Estimates, from a fitted model

# ML-estimated characteristic Debye temperature [kelvins]
Tb₀.₉₇Ba₀.₀₃MnO₃: 453
Cr₀.₀₃₆Ir₀.₅₈Se₂Rh₀.₃₂₄: 232
Au₀.₂Pd₀.₈Te₂: 205
Os₇Sn₃: 260
Fe₆HoGe₆: 445
TiPd2Si: 261
Zr0.77Cd0.23O2: 490
Ti₀.₇Cr₀.₃O₂: 681